At the ML-r²SCAN+rVV10 level, a single Ba ↔ Ge site swap in BaGeS₂ (P2₁/c) (charge: 0) shows an energy to exchange two nearby atoms of 2.15 eV.
At the ML-r²SCAN level, a single Mo ↔ Mn site swap in MnMoGe (Pnma) (charge: 0) shows an energy to exchange two nearby atoms of 0.68 eV.
According to ML-r²SCAN, a single La ↔ Ga site swap in La₄Al₃In₂Ga₃ (Fmmm) (charge: 0) has an energy to exchange two nearby atoms of 2.94 eV.
At the ML-r²SCAN+rVV10 level, Ga and Al on each other's sites in Al3GaAs4 (P-43m) (charge: 0) shows an energy to exchange two nearby atoms of -0.06 eV.
According to ML-r²SCAN, a single Sc ↔ O site swap in Sc₂GeSiO₂ (P4̄m2) (charge: 0) has an energy to exchange two nearby atoms of 8.55 eV.
According to ML-r²SCAN, a single Ta ↔ Co site swap in Co₃Ta₃O₁₁ (Pn3̄) (charge: 0) has an energy to exchange two nearby atoms of 1.18 eV.
According to ML-r²SCAN, In and Sn on each other's sites in Ba2InSn2 (C2/m) (charge: 0) has an energy to exchange two nearby atoms of 0.15 eV.
According to ML-r²SCAN, a single Si ↔ Ni site swap in YNiSi (P4/nmm) (charge: 0) has an energy to exchange two nearby atoms of 1.79 eV.
According to ML-r²SCAN, a single Y ↔ Hg site swap in Na₂Y₂Hg₃ (R3̄m) (charge: 0) has an energy to exchange two nearby atoms of 1.58 eV.
According to ML-r²SCAN, a single Cd ↔ Ca site swap in Ca₃CdO₄ (C2/c) (charge: 0) has an energy to exchange two nearby atoms of 0.07 eV.
According to ML-r²SCAN, a single La ↔ Te site swap in lanthanum oxytelluride (I4/mmm) (charge: 0) has an energy to exchange two nearby atoms of 12.07 eV.
According to ML-r²SCAN+rVV10, As and P on each other's sites in Ga4PAs3 (P-43m) (charge: 0) has an energy to exchange two nearby atoms of -0.03 eV.